# Neural-network predictions for possibly hypothetical materials (not simulated directly)

compound	space group	functional	spin-orbit-corrected cohesive energy E_coh [eV atom⁻¹]
ScIrAuIn	F-43m	ML-r2SCAN	4.7
YPaMg2O6	R3, no. 146	ML-r2SCAN	6.5
Mg5Au	P-62m	ML-r2SCAN	2.2
MgCaTe2	P63/mmc, no. 194	ML-r2SCAN+rVV10	3.6
ZrGaSb	P63/mcm, no. 193	ML-r2SCAN	4.1
Y6Ti2Co10Si5Sn3C3	Pna21, no. 33	ML-r2SCAN	5.3
La5Sb2	C2/c, no. 15	ML-r2SCAN+rVV10	4.6
Ca3Ru2Si4	C2/m	ML-r2SCAN	4.7
Li3RaP2	C2/m, no. 12	ML-r2SCAN	3.1
HfPt6Al	P4/mmm	ML-r2SCAN	6.0
KTl4Cl5	Immm	ML-r2SCAN+rVV10	2.8
Ba5Pt2Sn	I4/mcm, no. 140	ML-r2SCAN	3.7